Surrogate-model predictions

[estimated r2SCAN+rVV10] Ir (100) [Fm-3m] on top of ZrGe (110) [Pnma]: work per unit area to separate the interface into two free surfaces = 4.69 J m⁻²
[estimated r2SCAN+rVV10] X2 oxyorthosilicate-type Y2SiO5 (001)/NiAl (110) interface (remark: this method failed a lab check: a work of adhesion's change between two substrates): reversible work per unit area to separate the interface into two free surfaces = 1.08 J m⁻²
[estimated r2SCAN+rVV10] HoRh (100) [Pm-3m] on top of YSi2 (001) [I41/amd]: work per unit area to separate the interface into two free surfaces = 4.1 J m⁻²
[estimated r2SCAN+rVV10] Ni3S2 (01-12) [R32] on top of Pt (110) [Fm-3m]: work per unit area to separate the interface into two free surfaces = 4.17 J m⁻²
[estimated r2SCAN+rVV10] Cmcm YGe(010) on Pnma CaZrO3(100) (remark: this method failed a lab check: work of separation): work per unit area to separate the interface into two free surfaces = 1.38 J m⁻²
[estimated r2SCAN+rVV10] BaAg5 (10-10) [P6/mmm] on top of WN (10-10) [P-6m2]: work per unit area to separate the interface into two free surfaces = 1.67 J m⁻²
[estimated r2SCAN+rVV10] Ir3Si (001) [I4/mcm] on top of W (110) [Pm-3n]: work per unit area to separate the interface into two free surfaces = 6.02 J m⁻²
[estimated r2SCAN+rVV10] TaSb2 (001) [C2/m] on top of ZnO (11-20) [P63mc] (remark: this method failed a lab check: work of separation): work per unit area to separate the interface into two free surfaces = 1.97 J m⁻²
[estimated r2SCAN+rVV10] Pm-3m YAg(100) on R-3 CrGeTe3(0001) (remark: this method failed a lab check: work of separation): work per unit area to separate the interface into two free surfaces = 1.93 J m⁻²
[estimated r2SCAN+rVV10] MoO2 (100) [P42/mnm] on top of GdScO3 (110) [Pnma] (remark: this method failed a lab check: work of separation): work per unit area to separate the interface into two free surfaces = 1.54 J m⁻²
[estimated r2SCAN+rVV10] Ta2N (10-10) [P-31m] on top of TmAu (110) [Pm-3m]: work per unit area to separate the interface into two free surfaces = 3.06 J m⁻²
[estimated r2SCAN+rVV10] Pd3Sn (111) [Pm-3m] on top of RbNdSe2 (10-14) [R-3m] (remark: this method failed a lab check: work of separation): work per unit area to separate the interface into two free surfaces = 0.87 J m⁻²
[estimated r2SCAN+rVV10] Zr2Se (110) [Pnnm] on top of Zr5Te6 (11-20) [P-3m1]: work per unit area to separate the interface into two free surfaces = 2.28 J m⁻²
[estimated r2SCAN+rVV10] P-4m2 Ga2AsP(001) [zincblende (100)] on Cmcm DyCl3(001): work per unit area to separate the interface into two free surfaces = 0.23 J m⁻²
[estimated r2SCAN+rVV10] Im-3m Cr(111) on Pm-3m TaIr3(111): work per unit area to separate the interface into two free surfaces = 4.3 J m⁻²
[estimated r2SCAN+rVV10] P-3m1 CaMg2Bi2(0001) on Cmcm BaZnOS(011): work per unit area to separate the interface into two free surfaces = 1 J m⁻²